Calculated results with some random noise added

{"formula": "monoclinic HfO2", "sg": "P2_1/c", "case": "V_Hf-W_Hf complex", "xc": "approximate HSE06", "remark": "W_Hf–v_Hf(-4) may not be converged; W_Hf–v_Hf can rearrange into a lower defect; v_Hf(-4) may not be converged", "binding energy (positive if they attract) (W_Hf(0) + v_Hf(-4) → W_Hf–v_Hf(-4)) [eV]": -0.13}
{"formula": "m-ZrO2", "case": "Ta_Zr-Sc_Zr complex", "xc": "approximate HSE06", "binding energy (positive if they attract) (Sc_Zr(-1) + Ta_Zr(+1) → Sc_Zr–Ta_Zr(0)) [eV]": 0.17}
{"formula": "Si", "case": "H_i-B_Si complex", "xc": "approximate HSE06", "binding energy (positive if they attract) (Fermi level at the valence band's top) [eV]": 0.55}
{"formula": "cubic Sc2O3", "case": "H_i-V_Sc complex", "xc": "approximate HSE06", "remark": "the host may rearrange around v_Sc–H_i(+2); the host may rearrange around v_Sc(+1)", "binding energy (positive if they attract) (v_Sc(+1) + H_i(+1) → v_Sc–H_i(+2)) [eV]": 1.11}
{"formula": "ordered Hf0.5Zr0.5O2", "sg": "Pc", "case": "N_O-La_Hf complex, atomically ordered alloy", "xc": "approximate HSE06", "binding energy (positive if they attract) (between neutral defects) [eV]": 1.38}
{"formula": "bixbyite In2O3", "sg": "Ia-3", "case": "H_i-V_O complex", "xc": "approximate HSE06", "remark": "the atom fills the vacancy", "binding energy (positive if they attract) (v_O(+1) + H_i(+1) + e⁻ → v_O–H_i(+1)) [eV]": 0.79}
{"formula": "zinc blende ZnS", "sg": "F-43m", "case": "Al_Zn-Al_Zn complex", "xc": "approximate HSE06", "binding energy (positive if they attract) (Al_Zn(+1) + Al_Zn(+1) + 2 e⁻ → Al_Zn–Al_Zn(0)) [eV]": 0.21}
{"formula": "Ge", "case": "V_Ge-In_Ge complex", "xc": "approximate HSE06", "binding energy (positive if they attract) (between neutral defects) [eV]": 2.38}